Calculated results with some random noise added

formula  symmetry  system  functional  remark  result
monoclinic ZrO2  P21/c  Hf on Zr's site next to interstitial O  approximate HSE06  -  complex binding energy (neutral pair from neutral constituents, positive means attraction) 0.1 eV
polar orthorhombic hafnium oxide  Pca2₁  Au hopping between interstitial positions, singly negative  approximate r2SCAN  In r2SCAN a form with the displaced host atom further from the guest, or the host further rearranged, lies up to 0.1 eV below the lowest compact form  E_mig along [0 0 1] 0.93 eV
3C-silicon carbide  F-43m  N hopping between interstitial positions, singly positive, unpaired electrons: 2  approximate r2SCAN  If the spin changes on the way, to 0 unpaired electrons, the barrier in r2SCAN could be as low as 1.42 eV; If the spin changes on the way, to 0 unpaired electrons, the barrier in HSE06 could be as low as 1.19 eV  migration barrier for 3D diffusion 2.93 eV
α-alumina  R-3c  Si–vacancy complex (Si_Al–V_O)  approximate HSE06  Si_Al–v_O can rearrange into a lower defect  complex binding energy (E_F at midgap, positive means attraction) -0.04 eV
w-aluminum nitride  -  Mg–Zn complex (Mg_Al–Zn_Al)  approximate HSE06  -  complex binding energy (neutral pair from neutral constituents, positive means attraction) 0.32 eV
cubic gallium arsenide  -  Cu–N complex (Cu_Ga–N_As)  approximate HSE06  -  (0/-1) level relative to the valence band maximum 0.32 eV
α-quartz silica  -  O–O complex (Oᵢ–Oᵢ)  approximate HSE06  -  complex binding energy (Oᵢ[-1] + Oᵢ[0] → (Oᵢ-Oᵢ)[-1], positive means attraction) 2.12 eV
wurtzite gallium nitride  -  Al–Li complex (Al_Ga–Liᵢ)  approximate HSE06  -  complex binding energy (neutral pair from neutral constituents, positive means attraction) -0.07 eV
ordered Hf₀.₅Zr₀.₅O₂  Pc  Ga–Si complex (Ga_Hf–Si_Hf), ordered alloy structure  approximate HSE06  -  complex binding energy (neutral pair from neutral constituents, positive means attraction) 0.89 eV
diamond cubic silicon  Fd-3m  H–N complex (Hᵢ–Nᵢ)  approximate HSE06  -  complex binding energy (E_F at the CBM, positive means attraction) 1.85 eV